Values estimated by a neural network for known or invented materials.

Pb(111) on GeO2(0001) (quartz structure) / ML-r2SCAN+rVV10 (remark: this method failed a lab check) / interfacial cleavage energy 0.30 J/m²
Au(111) on Ca-terminated CaSnO3(010) / ML-r2SCAN+rVV10 (remark: this method failed a lab check) / interfacial cleavage energy 0.81 J/m²
Cd(0001) on Sc-terminated ScB2(11−21) / ML-r2SCAN+rVV10 (remark: this method failed a lab check) / interfacial cleavage energy 1.63 J/m²
Ir(001) on Ti-ended Ti3SiC2(0001) (312 MAX structure) / ML-r2SCAN+rVV10 (remark: this method failed a lab check) / interfacial cleavage energy 6.54 J/m²